These calculated values have been blurred a little, so none is exact.

Applied to a pair made of an interstitial H atom and Cl replacing S in zinc-blende ZnS (remark: Cl_S–H_i(+2) is lower with its parts further apart), approximate HSE gives the metastable transition level below conduction band (+2/+1) as about 0.95 eV.
With approximate HSE, the metastable transition level below conduction band (+1/0) for a pair made of P replacing Si and F replacing O in α-quartz silicon dioxide (#154) is 5.2 eV.
Property: metastable transition level below conduction band (+1/0); system: a pair made of N replacing O and Mg replacing Ti in anatase titania; approximate HSE value: about 1.3 eV.
[approximate HSE] The metastable transition level below conduction band (+4/+3) for a pair made of Zr replacing Hf and S replacing O in baddeleyite-type hafnia is 3.71 eV.
For a system consisting of a pair made of Al replacing Si and Al replacing Si in zircon-type ZrSiO₄, the approximate HSE metastable transition level below conduction band (0/-1) is 4.76 eV.
The entry for a pair made of an interstitial H atom and an O vacancy defect in ordered Hf₀.₅Zr₀.₅O₂ (#7, an ordered alloy) (remark: the atom fills the vacancy) records the approximate HSE metastable transition level below conduction band (+1/0) as about 0.8 eV.
The value we adopt for the approximate HSE metastable transition level below conduction band (+5/+4) of C on O's site next to Cl on O's site in β-Ga2O3 (C2/m) (remark: C_O–Cl_O(+5) may not be converged; the host may rearrange around C_O–Cl_O(+5)) is about 2.50 eV.
System: a pair made of an interstitial H atom and Ca replacing Y in C-type yttria; functional: approximate HSE; metastable transition level below conduction band (-1/-2): about 3.42 eV.
As for Ge replacing Si in beta-silicon nitride (#176), the metastable transition level below conduction band (-1/-2) with approximate HSE comes out at about 2.3 eV.
The approximate HSE metastable transition level below conduction band (0/-1) for a pair made of C replacing O and Ba replacing Hf in monoclinic hafnia is 2.8 eV.
System: a pair made of In replacing Hf and C replacing O in baddeleyite-type hafnia; functional: approximate HSE; metastable transition level below conduction band (-1/-2): 2.53 eV.
Our approximate HSE estimate of the metastable transition level below conduction band (-4/-5) for a pair made of Ta replacing Hf and C replacing O in o-hafnia (#29) (remark: some electrons of C_O–Ta_Hf(-5) may be the host's own; C_O–Ta_Hf(-5) may not be converged) is about 0.1 eV.
The value we adopt for the approximate HSE metastable transition level below conduction band (+5/+4) of a pair made of Sc replacing Zr and C replacing O in monoclinic zirconium dioxide is about 1.82 eV.
Evaluating the metastable transition level below conduction band (-2/-3) for a pair made of an O self-interstitial and Ge replacing Zr in monoclinic zirconium dioxide with approximate HSE gives about 0.78 eV.
The approximate HSE value of the metastable transition level below conduction band (-2/-3) for a pair made of an interstitial F atom and C replacing O in monoclinic zirconium dioxide (#14) (remark: C_O–F_i can rearrange into a lower defect) is 2.12 eV.
We report the approximate HSE metastable transition level below conduction band (+2/+1) for a pair made of N replacing O and F replacing O in InGaZnO₄ (IGZO) (#10, an ordered alloy) as 2.5 eV.
This section concerns a pair made of Y replacing La and Ge replacing La in hexagonal lanthana (#164) (remark: Ge_La–Y_La(-1) has rearranged away from the named sites; the host may rearrange around Ge_La–Y_La(-1)), whose metastable transition level below conduction band (0/-1) in approximate HSE is 3.06 eV.
Within the approximate HSE approximation, the metastable transition level below conduction band (+1/0) for a pair made of a Si antisite on the N site and Ge replacing Si in β-silicon nitride (remark: Ge_Si–Si_N(+1) can rearrange into a lower defect; the host may rearrange around Ge_Si–Si_N(+1); Ge_Si–Si_N(0) can rearrange into a lower defect; Ge_Si–Si_N can rearrange into a lower defect) takes the value 3.12 eV.
